Surrogate-model predictions

{"formula": "4H-silicon carbide", "sg": "No. 186", "case": "diffusion of interstitial molybdenum, q = +3", "xc": "ML-r2SCAN meta-GGA", "migration barrier [eV]": 2.85}
{"formula": "monoclinic hafnium oxide", "sg": "No. 14", "case": "diffusion of interstitial bismuth, q = +3", "xc": "ML-predicted r2SCAN meta-GGA", "migration barrier [eV]": 2.26}
{"formula": "diamond-cubic silicon", "sg": "No. 227", "case": "diffusion of interstitial zirconium, q = +2", "xc": "estimated r2SCAN meta-GGA", "migration barrier [eV]": 1.87}
{"formula": "zincblende gallium antimonide", "sg": "No. 216", "case": "diffusion of interstitial cobalt, q = +2", "xc": "ML-predicted HSE06 hybrid DFT", "migration barrier [eV]": 0.55}
{"formula": "wurtzite beryllium oxide", "sg": "No. 186", "case": "diffusion of interstitial yttrium, q = +3", "xc": "ML-predicted HSE06 hybrid DFT", "migration barrier [eV]": 2.19}
{"formula": "diamond-cubic carbon", "sg": "No. 227", "case": "diffusion of interstitial arsenic, q = -1", "xc": "ML-predicted r2SCAN meta-GGA", "migration barrier [eV]": 5.13}
{"formula": "orthorhombic nickel monosilicide", "sg": "No. 62", "case": "carbon–vacancy pair moving on the silicon sublattice", "xc": "ML-estimated r2SCAN meta-GGA", "migration barrier [eV]": 1.32}
{"formula": "tetragonal zirconia", "sg": "No. 137", "case": "diffusion of interstitial tin, q = 0", "xc": "ML-r2SCAN meta-GGA", "migration barrier [eV]": 1.23}
{"formula": "zincblende zinc sulfide", "sg": "No. 216", "case": "tellurium–vacancy pair moving on the sulfur sublattice, q = -2", "xc": "ML-predicted r2SCAN meta-GGA", "migration barrier [eV]": 3.02}
{"formula": "rocksalt titanium nitride", "sg": "No. 225", "case": "gallium–vacancy pair moving on the nitrogen sublattice", "xc": "estimated r2SCAN meta-GGA", "migration barrier [eV]": 3.45}
{"formula": "zincblende boron arsenide", "sg": "No. 216", "case": "diffusion of interstitial palladium, q = 0", "xc": "ML-estimated r2SCAN meta-GGA", "migration barrier [eV]": 1.24}
{"formula": "tetragonal strontium titanate", "sg": "No. 140", "case": "diffusion of interstitial phosphorus, q = -1", "xc": "ML-r2SCAN meta-GGA", "migration barrier [eV]": 1.23}